Compound	Symmetry	Case	Functional	Surface energy [J/m²]
Mn2Se	C2/m	(31-2) surface	ML-r²SCAN	0.44
(1 1 1)-oriented GeTe3 surface	No. 25	-	ML-r²SCAN	0.17